1. a-B-Si-Li-O (cation ratio B:Si:Li = 48:45:7): ML-r2SCAN (remark: a learned potential made the glass) static dielectric constant 3.89
2. a-Mg-Zr-O (cation ratio Mg:Zr = 75:25): ML-r2SCAN (remark: a learned potential made the glass) static dielectric constant 14.3
3. a-(Ga0.92La0.08)2O3: ML-r2SCAN (remark: a learned potential made the glass) static dielectric constant 12.3
4. a-In-Ba-B-Sn-O (cation ratio In:Ba:B:Sn = 40:24:22:14): ML-r2SCAN (remark: a learned potential made the glass) static dielectric constant 12.9
5. amorphous germanium-antimony-selenium (10 at.% Ge, 7 at.% Sb and 83 at.% Se): ML-r2SCAN (remark: a learned potential made the glass) static dielectric constant 10.2
6. a-Si0.517B0.483:H (40 at.% H, ρ = 2.258 g/cm³): ML-r2SCAN (remark: a learned potential made the glass) static dielectric constant 14.3
7. amorphous tin-silicon-tellurium-sulfur (58 at.% Sn, 15 at.% Si, 2 at.% Te and 25 at.% S): ML-r2SCAN (remark: a learned potential made the glass) static dielectric constant 25.4
8. amorphous N46Ga40Zr14 oxide: ML-r2SCAN (remark: a learned potential made the glass) static dielectric constant 9.7
9. amorphous La64In21Si15 oxide: ML-r2SCAN (remark: a learned potential made the glass) static dielectric constant 20.7
10. amorphous Si80Y20 oxide: ML-r2SCAN (remark: a learned potential made the glass) static dielectric constant 6.02
11. scandium-iron-germanium metallic glass (38 at.% Sc, 30 at.% Fe and 32 at.% Ge): ML-r2SCAN (remark: a learned potential made the glass) static dielectric constant 17.1
12. amorphous Ge28Ga28S44: ML-r2SCAN (remark: a learned potential made the glass) static dielectric constant 15.2